| Compound | Symmetry | Case | Functional | Remark | Result |
|---|---|---|---|---|---|
| Pt-Cu-Al compound Pt2Cu2Al3 | Cmcm, No. 63 | - | ML-r2SCAN meta-GGA | - | lowest plasmon energy ħω_pl 18 eV |
| Ag2MgGeSe4 | Pmn21, No. 31 | - | ML-r2SCAN meta-GGA | - | maximum longitudinal piezoelectric coefficient e_33* 0.3 C/m² |
| Ba-Cu-Al compound BaCuAl11 | C2/m, No. 12 | - | ML-r2SCAN meta-GGA | - | reflectance at a wavelength of 650 nm 81 % |
| Cs6Mn3Sn9Ge2Se20 | Cmce, No. 64 | - | ML-r2SCAN+rVV10 shifted to the HSE06 gap | - | estimated absorption onset energy minus bandgap 0.20 eV |
| Y2Pd9Ag | Im-3m | - | ML-r2SCAN meta-GGA | - | lowest plasmon energy ħω_pl 9 eV |
| Mg-Au-Ga compound Mg4Au2Ga5 | P2/m, No. 10 | - | ML-r2SCAN meta-GGA | - | reflectance at a wavelength of 633 nm 82 % |
| K10ICl3O3 | C2/c, No. 15 | - | ML-r2SCAN+rVV10 | - | cohesive energy per atom 3.0 eV atom⁻¹ |
| Ba-Pd-Ga-Al compound BaPd2Ga2Al | Cmcm, No. 63 | - | ML-r2SCAN meta-GGA | - | interband part of Im ε(ω) at a photon energy of 1 eV 30 |
| BiMnF6 (bismuth manganese fluoride) | P42/m, No. 84 | - | ML-r2SCAN+U | - | Curie–Weiss temperature 22 K |
| Ru2SO7 | Pmn21, No. 31 | - | ML-r2SCAN and r2SCAN+rVV10 | - | optical polarizability 18 Å³ per formula unit |
| Ba-Ni-Rh-Ga compound Ba2NiRhGa6 | R-3m, No. 166 | - | ML-r2SCAN meta-GGA | - | 33 component of the elastic stiffness tensor in Voigt notation 122 GPa |
| ScSi3Sn3Ru4 | R3m, No. 160 | - | ML-r2SCAN meta-GGA | - | cohesive energy with SOC 5.2 eV atom⁻¹ |
| Zr5Ti5Pt6 | P-4m2 | - | ML-r2SCAN meta-GGA | - | solar energy absorption of an opaque layer 41 % |
| Ca2Co3IrP4 (calcium cobalt iridium phosphide) | P-4m2, No. 115 | - | ML-r2SCAN meta-GGA | - | resistivity × MFP along the best axis 13 ×10⁻¹⁶ Ω m² |
| cubic SrTiO3(100)/trigonal Si3N4(10-10) interface, fit 2 | - | - | ML-r2SCAN+rVV10 | - | shortest nearest-neighbour distance across the interface 1.6 Å |
| Sr2ZrNiO6 (strontium zirconium nickel oxide) | P-1, No. 2 | - | ML-r2SCAN+U shifted to the HSE06 gap | - | n at 589 nm 2.6 |
| Ba-La-Pt compound Ba3LaPt8 | R3m, No. 160 | - | ML-r2SCAN meta-GGA | - | formation energy per atom including spin-orbit coupling -0.9 eV atom⁻¹ |
| Ba2TiS4 (barium titanium sulfide) | Pnma, No. 62 | hydrogen interstitial | ML-DD-RSH-CAM | further charges may be stable | (0/-) defect level below the bottom of the conduction band 0.9 eV |
| Sc-Ti-Ga-Ru compound Sc2TiGa8Ru | P63/mmc, No. 194 | - | ML-r2SCAN meta-GGA | - | optical dielectric constant (imaginary part, 633 nm) 25 |
| K8SnSb4 (potassium tin antimonide) | Fd-3m, No. 227 | - | ML-r2SCAN with spin–orbit coupling | - | conduction-band spin splitting 0 meV |
| Ba-Au-Cr compound Ba2AuCr3 | P21/c, No. 14 | - | ML-r2SCAN+rVV10 | - | longitudinal wave speed c_L 2.9 km/s |
| lithium nitridotungstate | P42/nmc, No. 137 | - | ML-r2SCAN meta-GGA | - | conduction-band effective mass parallel to the ab plane 1.4 m_e |
| Sr2MoScO6 | C2/m | - | ML-r2SCAN+U shifted to the HSE06 gap | - | ideal solar conversion efficiency of a 0.5 micron thick PV cell without phonon-assisted absorption 7 % |
| K4Ca2SnP4 (potassium calcium tin phosphide) | Cc, No. 9 | - | ML-HSE06 hybrid DFT | - | estimated minimum direct band gap with spin-orbit coupling 1.7 eV |
| Sr-Cu-Sn compound Sr3Cu9Sn2 | Immm, No. 71 | - | ML-r2SCAN meta-GGA | - | resistivity × MFP along the best axis 14 ×10⁻¹⁶ Ω m² |
| Gd-Pt-Ga compound GdPtGa | P-62m, No. 189 | - | ML-r2SCAN meta-GGA | - | density 12 g/cc |
| W17TiSe36 | P-6m2 | - | ML-HSE06+D3 | - | density 9 g/cc |
| Rh-Cu-Ga-Al compound RhCuGaAl | P2221, No. 17 | - | ML-r2SCAN meta-GGA | - | maximum ρλ over the transport axes 23 ×10⁻¹⁶ Ω m² |
| Ta3CoSi3 (tantalum cobalt silicide) | Cmcm, No. 63 | neutral vacancy on the silicon sublattice | ML-r2SCAN meta-GGA | - | change in net spin moment caused by a single vacancy 0.00 μ_B |
| Ti2Co2Si | Immm | - | ML-r2SCAN meta-GGA | - | maximum ρλ over the transport axes 18 ×10⁻¹⁶ Ω m² |
| Ba2CuWO6 (barium copper tungsten oxide) | P-1, No. 2 | - | ML-r2SCAN and HSE06 | - | maximum polar LO phonon wavenumber 803 cm⁻¹ |
| Zn2Si3 (zinc silicide) | P63/mmc, No. 194 | - | ML-r2SCAN meta-GGA | - | universal elastic anisotropy index 1.2 |